Machine-learning estimates, not calculations

With ML-estimated HSE06, we obtain for a missing silicon atom beside a C_O substitution in α-quartz SiO2 (remark: shallow levels aren't counted) a 0/-1 thermodynamic level (from VBM) of 4.58 eV.

With ML-predicted HSE06, we obtain for a nearest-neighbor pair of a Cr interstitial and a Cl atom at an interstitial site in diamond (remark: shallow levels aren't counted) a transition level for 0/-1 relative to the VBM of 4.74 eV.

Calculations on substitutional chlorine on the oxygen sublattice next to rhenium substituting for aluminum in sapphire (Al2O3) with surrogate HSE06 (remark: shallow levels aren't counted) yield a ε(+3/+2) above the valence band maximum of 2.43 eV.

With estimated HSE06, we obtain for the Sn_Sc-C_i complex in bixbyite Sc2O3 (remark: shallow levels aren't counted) a transition level for +5/+3 relative to the VBM of 1.93 eV.

With surrogate HSE06, we obtain for the Zn-on-Ga substitution with the Na-on-Ga substitution as its nearest neighbour in β-Ga2O3 (remark: shallow levels aren't counted) a ε(-2/-3) referenced to the valence band edge of 2.15 eV.

Calculations on Be substituting for Y paired with an extra, interstitial H atom in bixbyite Y2O3 with estimated HSE06 (remark: shallow levels aren't counted) yield a thermodynamic charge transition level (+1/0) from the valence band of 0.94 eV.

With ML-estimated HSE06, we obtain for Mg substituting for La next to Re in place of one Al atom in rhombohedral LaAlO3 (remark: shallow levels aren't counted) a transition level above valence band (+3/+2) of 2.13 eV.

Calculations on a single Fe atom replacing Ga as a nearest neighbour of Zn occupying one Ga site in InGaZnO4 (P2/m) (an ordered alloy) with ML-predicted HSE06 (remark: shallow levels aren't counted) yield an energy of the +1/0 transition above the valence band top of 0.35 eV.